compound & space group & theory & lowest free-carrier plasma energy [eV] \\
\hline
Zn$_{3}$Ta$_{2}$Si$_{4}$ & I4/mmm & ML-r2SCAN & 2.82 \\
Ce$_{6}$C$_{5}$O & C2/m & ML-r2SCAN & 1.42 \\
HfTaCr$_{2}$N$_{4}$ & P2/m & ML-r2SCAN & 2.89 \\
TaNbMoFe & I4mm & ML-r2SCAN & 3.89 \\
La3Ir2Ag3 & Cmcm & ML-r2SCAN & 2.08 \\
La2MgGe3Pd14Pt2 & R3m & ML-r2SCAN & 2.37 \\
SrCaGe$_{3}$ & Cmcm & ML-r2SCAN & 2.35 \\
Si3Ag2AuIn3 & P3m1 & ML-r2SCAN & 3.95 \\
SrFe$_{2}$P$_{2}$ & I4/mmm & ML-r2SCAN & 1.06 \\
Fe2Ni3ZnSi4 & P-4m2 & ML-r2SCAN & 1.96 \\
Li5ZnS4 & Immm & ML-r2SCAN & 0.99 \\
La11Au4Ag9 & Cmmm & ML-r2SCAN & 2.27 \\
CrAu$_{14}$Zn & Amm2 & ML-r2SCAN & 5.46 \\
Mg12Sc15Pd5Au8 & Pmma & ML-r2SCAN & 1.80 \\
La$_{18}$Sc$_{3}$Ag$_{2}$Au & I4/mcm & ML-r2SCAN & 1.75 \\
ScNb$_{2}$Zn$_{2}$Fe$_{4}$Pd$_{19}$ & Cmmm & ML-r2SCAN & 2.17 \\
Y2TiMgSi2 & P4/nmm & ML-r2SCAN & 1.36 \\
Cs$_{2}$Ca$_{9}$Cd$_{7}$Ga$_{6}$Sn$_{9}$ & P$\bar{3}$m1 & ML-r2SCAN & 0.72 \\
BeHg$_{3}$Te$_{4}$ & Cmcm & ML-r2SCAN & 0.48 \\
V$_{2}$TiPt$_{9}$ & P4/mmm & ML-r2SCAN & 2.93 \\
La$_{2}$Ir$_{2}$Mg$_{3}$ & C2/m & ML-r2SCAN & 2.57 \\
HgSr$_{3}$Ir & Pmn2$_{1}$ & ML-r2SCAN+rVV10 & 1.83 \\
PmAgGe$_{6}$Sb$_{10}$ & P4/nmm & ML-r2SCAN+rVV10 & 1.90 \\
TaZn$_{2}$Te$_{3}$ & P4/mmm & ML-r2SCAN & 0.94 \\